# ML estimates for possibly hypothetical materials

FrAsP2O8 (No. 147) / ML-r²SCAN / hydrostatic bulk modulus: 32 GPa
Mo4Ni6Cu3Ga6P11 (No. 9) / ML-r2SCAN+rVV10 / hydrostatic bulk modulus: 154 GPa
Sn2Pd4Ba (No. 136) / ML-r²SCAN / hydrostatic bulk modulus: 98 GPa
Sc3Fe2Mn (P4/mmm) / ML-r²SCAN / hydrostatic bulk modulus: 71 GPa
Al9Tl3O2S13 (No. 174) / ML-r²SCAN / hydrostatic bulk modulus: 39 GPa
NiAg2Sr2O2S2 (No. 139) / ML-r²SCAN / hydrostatic bulk modulus: 78 GPa
Ru3CuTi2 (No. 123) / ML-r²SCAN / hydrostatic bulk modulus: 226 GPa
VO(AsO4) (vanadyl arsenate) (No. 135) / ML-r²SCAN / hydrostatic bulk modulus: 38 GPa